Values estimated by a neural network for real and hypothetical materials:

Ca₉TcAg₉P₄ [R3̄] was studied in ML-r²SCAN, where its elastic shear modulus equals 27 GPa. Pnma GdGaO3(001) on I-42d MgGeAs2(110) was studied in ML-r2SCAN+rVV10 with HSE06 band edges (remark: 4f levels left out), where its valence band offset E_v(GdGaO₃) − E_v(MgGeAs₂) equals -3.0 eV. Within ML-r2SCAN+rVV10, the Ru (101̄1)/monolayer α-In₂Se₃ (tetrahedral In down) junction is found to have an energy per unit area to separate the interface into unrelaxed slabs of 4.2 J/m2. the Rh (111)/monolayer ZrS₂ junction was studied in ML-r2SCAN+rVV10, where its energy per unit area to separate the interface into unrelaxed slabs equals 1.9 J/m2. Within ML-r²SCAN, La₄Ag₃Au₂ [P3̄m1] is found to have an elastic shear modulus of 13 GPa. Hf₁₅Ga₈Cu₃Pd₄ [P4/mmm] was studied in ML-r²SCAN, where its ħω_p equals 2.6 eV. the V (110)/rhombohedral MoS₂ (0001) contact was studied in ML-r2SCAN+rVV10 with HSE06 band edges (remark: this method failed a lab check), where its electron Schottky barrier equals 0.7 eV. SrWTeO6 [P312] was studied in ML-r²SCAN, where its static dielectric constant κ equals 27. Within ML-r2SCAN+rVV10 with HSE06 band edges, the NiSb₂ (010)/Zr₃GeO₈ (001) contact (remark: this method failed a lab check) is found to have an electron Schottky barrier of 1.7 eV. Within ML-r2SCAN+rVV10, Ba₄As₂O (001)/AlInAs₂ (112) [zincblende (110)] (remark: this method failed a lab check) is found to have an interface separation energy of 0.7 J/m2. Within an ML model of a dielectric-dependent hybrid+SOC, the β-AlGaO₃/β-(Al₀.₇₅Ga₀.₂₅)₂O₃ interface on a (010) β-Ga₂O₃ substrate (remark: this method failed a lab check) is found to have a valence band offset E_v(β-AlGaO₃) − E_v(β-Al₁.₅Ga₀.₅O₃) of 0.1 eV. A neutral vacant zinc site (Va_Zn) in Y₂Pt₃Zn [Fmmm] (zinc chemical potential at its upper limit) was studied in ML-r²SCAN, where its formation enthalpy equals 1.4 eV. bilayer MgIn2Se4 was studied in ML-r2SCAN+rVV10 (remark: this method failed a lab check), where its separation work equals 0.26 J/m2. Within ML-r2SCAN+rVV10, AgMg(110) on Sc2Si2O7(111) (thortveitite structure) (remark: this method failed a lab check) is found to have a work of interfacial separation per unit area of 0.9 J/m2. Within ML-r2SCAN with HSE06 band edges, a Hf₂Ni/diamond (111) Schottky contact (remark: this method failed a lab check) is found to have an electron Schottky barrier of 4.1 eV. Within ML-r²SCAN, Cu₂CdGeTeSe₃ (001) [Cm] is found to have a r²SCAN ΔE_ads(N) of 2.3 eV. Within ML-r²SCAN, BaYSeClO4F3 [C2/m] is found to have an ε_∞ of 2.7. a GdTaO₄ (010)/CaGe₂O₅ (101̄) heterostructure was studied in ML-r2SCAN+rVV10 with HSE06 band edges (remark: 4f levels left out), where its valence band offset E_v(GdTaO₄) − E_v(CaGe₂O₅) equals -0.5 eV. LiMgB₁₅C₃N₁₂ [P3̄] was studied in ML-HSE, where its estimated E_gap equals 1.8 eV. Within ML-r²SCAN, Ag₂MgGeS₄ [Pc] is found to have an ε_∞ of 5.6. Within an ML model of the study of adsorption in HSE06 (starting from r2SCAN's structures), the (111) surface of CeCu4Zn [F-43m] is found to have a HSE06 adsorption energy of NH₃ of -0.8 eV. Within ML-r²SCAN, K9In3Ge4F36 [C2/m] is found to have an average electron effective mass of 1.4 m0. Within ML-r²SCAN, CsVO(SO₄)₂ [I4̄] is found to have a m_h* of 16 m0. LuTi6GaGeB [Fm-3m] was studied in ML-r2SCAN, from the Fermi surface, where its direction-averaged plasma frequency equals 2.0 eV.